Properties predicted by machine learning for real and hypothetical materials (not first-principles results).

At the ML-HSE06 hybrid DFT level, triclinic magnesium bismuth oxide (Mg₃Bi₂O₈) (P1̄) shows an ε_inf of 4.00.
According to ML-HSE06 hybrid DFT, Li4Ca3(PO4)3Cl (P-43n) has an ε_inf of 2.45.
According to ML-r2SCAN and PBEsol+U, Gd16O25 (R3) has an ε_inf of 4.83.
At the ML-HSE06 hybrid DFT level, NaBi5Se8 (F-43m) shows an ε_inf of 9.6.
According to ML-HSE06 hybrid DFT, tetragonal Tb₂O₂Te (I4/mmm) has an ε_inf of 6.14.
According to ML-r2SCAN and r2SCAN+rVV10, rhombohedral InBeAsTe (R3m) has an ε_inf of 9.2.
At the ML-r2SCAN and HSE06 level, AcVO4 (I41/a) shows an ε_inf of 3.97.
At the ML-HSE06 hybrid DFT level, tetragonal Cu₄CdU₄Mg₇O₂₄ (I4/mmm) shows an ε_inf of 4.13.
At the ML-r2SCAN+U and HSE06 level, Zr₂Dy₂O₇ pyrochlore shows an ε_inf of 4.11.
At the ML-r2SCAN meta-GGA level, LiNbSe2 (P63/mmc) shows an ε_inf of 12.8.
At the ML-r2SCAN meta-GGA level, tetragonal HgZn₃AlMg₂AsSe₆ (P4₂/n) shows a r2SCAN-calculated ε_inf of 5.98.
According to ML-HSE06 hybrid DFT, tetragonal Ti₂Sc₂O₅Se₂ (I4/mmm) has an ε_inf of 6.45.
According to ML-HSE06 hybrid DFT, orthorhombic Al₂Ge₂B₄O₁₃ (Cmc2₁) has an ε_inf of 3.06.
At the ML-HSE06 hybrid DFT level, monoclinic AgAsOF₄ (P2₁/c) shows an ε_inf of 2.36.
According to ML-HSE06 hybrid DFT, hexagonal indium chromium fluoride (In₂Cr₃F₈) (P6₁) has an ε_inf of 3.02.
At the ML-r2SCAN+U and HSE06 level, monoclinic indium technetium oxide (InTcO₄) (P2₁/c) shows an ε_inf of 6.03.
According to ML-r2SCAN meta-GGA, KIn3Ag6S6O2 (R-3m) has an ε_inf of 7.23.
At the ML-HSE06 hybrid DFT level, orthorhombic neodymium lutetium scandium oxide (NdLuSc₂O₆) (Ibca) shows an ε_inf of 3.86.
According to ML-r2SCAN and r2SCAN+rVV10, Sr5Cd2Se4O5 (I4) has an ε_inf of 5.29.
At the ML-r2SCAN+U and HSE06 level, FeRhMoO6 (P42nm) shows an ε_inf of 8.7.
According to ML-r2SCAN meta-GGA, orthorhombic potassium vanadium selenide (KVSe₃) (Pnma) has a r2SCAN-calculated ε_inf of 9.2.
At the ML-HSE06 hybrid DFT level, Cs3Rb3V2S2O6 (P-4m2) shows an ε_inf of 2.88.
At the ML-HSE06, on the structure from r2SCAN level, hexagonal lanthanum mercury titanium selenide (La₃HgTiSe₇) (P6₃) shows an electronic contribution to the relative permittivity at the HSE06 level of 7.73.
According to ML-r2SCAN meta-GGA, rhombohedral In₂TeSe₂ (R3m) has a r2SCAN-calculated ε_inf of 8.6.
At the ML-HSE06 hybrid DFT level, tetragonal barium tantalum oxide (BaTa₂O₆) (P4/mmm) shows an ε_inf of 4.59.
According to ML-r2SCANh, weberite-type Na₂Te₂O₇ has an ε_inf of 3.32.
According to ML-r2SCAN+rVV10 and HSE06, orthorhombic TiAs₂F₁₂ (I2₁2₁2₁) has an ε_inf of 2.11.
According to ML-r2SCAN and r2SCAN+rVV10, NaIn2GaGeTe6 (C2/m) has an ε_inf of 12.1.
At the ML-r2SCAN0 level, orthorhombic cadmium gallium oxide (Cd₃Ga₄O₉) (Cmm2) shows an ε_inf of 3.43.
At the ML-r2SCAN meta-GGA level, monoclinic Ag₂GaInTeSe₃ (P2) shows an ε_inf of 8.5.
According to ML-HSE06 hybrid DFT, monoclinic Pb₄Rh₂Hf₁₄La₂O₄₃ (P2₁/c) has an ε_inf of 4.92.
According to ML-HSE06 hybrid DFT, K2Sr8Te9 (P1) has an ε_inf of 4.98.